These calculated values have been blurred a little, so none is exact

Task: estimate the approximate r2SCAN result for arsenic interstitial migration in garnet YAG (q = +3).
Answer: migration barrier (along [1 1 1]) 0.14 eV